Estimates, from a fitted model

# ML-estimated θ_D [kelvins]; ML-estimated thermal conductivity [W/mK]; ML-estimated melting point [K]
Al4 Co1 Sm2 Sn2 (I4/mmm) 321 19.7 1412
Nb4.5792Ta0.1908Te4 253 3.91 1750
As1 Ni2 Zn3 309 26.1 1064
Ga4 Li1 Rh1 320 25.5 967
As1 Ho2 La1 P2 323 2.11 2285
As6 Ba3 H6 In2 O18 276 1.32 1007
Sr8Al11.11Si34.89 435 12.8 1184
Y1.98Sr0.02O3 486 10.3 2676
Cu2 Zr1 307 21.8 1314
TbIr3C 301 12.6 2152
Mo0.76Hf0.24C 619 23.2 2856
Eu2 In1 Ir2 186 6.6 1522
I3 Li12 Si4 331 1.41 1053
Nb1 Ni2 402 49.5 1704
TiVCoN3 (Fm-3m) 638 6.0 1847
Ba8 Co4 Cr1 O20 Tl3 279 1.45 1529
Fe0.73Co0.27Sb2S4 243 1.25 911
Ni3Sb2 303 23.6 1309
Au0.2Pd0.8Se2 206 3.13 941
Mg0.6Zn0.4F2 510 7.2 1299
Pr2 Pt3 Sb4 212 7.1 1666
Cs1 Si1 W1 176 4.54 1361
EuSi3Se 313 3.45 1340
Co2 Ge1 S4 366 2.74 1258